1. Ia-3 La2O3(110) on I-42d CuGaS2(110): ML-r²SCAN+rVV10 (remark: this method failed a lab check) work of separation per unit area 1.45 J/m^2